According to ML-r2SCAN, Mg at infinite dilution in fcc elemental gallium has a dissolution energy from the elemental solute of -0.1 eV.

At the ML-r2SCAN level, W at infinite dilution in body-centered cubic aluminium shows a dissolution energy from the elemental solute of 0.0 eV.

According to ML-r2SCAN, a dilute As solute in V in Pm-3n has a dissolution energy from the elemental solute of -1.8 eV.

At the ML-r2SCAN level, Ru at infinite dilution in palladium in Fm3̄m shows a dissolution energy from the elemental solute of 0.5 eV.